Estimates, from a fitted model

# ML-estimated volume per atom V₀ [Å³/atom]
BaCo2P6H4O14 is 12.77
CaAs3NO9 is 13.96
Na3Sr3CuP4 is 24.0
KYHgSe$_{3}$ is 28.2
BRh$_{3}$ is 11.94
Tm$_{4}$Cr$_{2}$InGe$_{4}$ is 19.92
ZnBTi (space group Pnma, No. 62) is 11.94
Ba3YbRhO6 is 16.04
Mn$_{6}$CdAsH$_{6}$ClO$_{3}$ is 12.78
K$_{4}$BaS$_{3}$O$_{12}$ is 15.57
LaRh2C2 is 14.56
Pr12C6O17 is 15.27
Ho$_{2}$FeCo$_{4}$Si$_{2}$ is 14.64
SrMn$_{2}$ is 22.9
BaTaGa$_{2}$HO$_{7}$ is 13.20
KNi$_{4}$(BO$_{3}$)$_{3}$ is 10.42
BaF$_{8}$HfLi$_{2}$ is 12.80
NaAl3SH8NO6 is 10.87
Li16Pt3Se2O17 is 9.68
RbIrSi$_{2}$ (space group P4$_{2}$/mmc, No. 131) is 23.7
CsOsC$_{3}$Br$_{3}$O$_{3}$ (space group P2$_{1}$/c, No. 14) is 24.9
Hf0.3K3LiO4Si0.7 is 15.66
AgAlSi2O6 is 11.01
Hg$_{2}$FeC$_{4}$Cl$_{2}$O$_{4}$ is 20.4